Machine-learning estimates, not calculations

Calculations on lithium selenide (110)/magnesium titanate (10-14) with ML-r²SCAN+rVV10 yield a work of separation of 0.63 J/m².
Calculations on Im-3m Na(110) on Pm-3m LiTl(110) with ML-r²SCAN+rVV10 yield a work of separation of 0.78 J/m².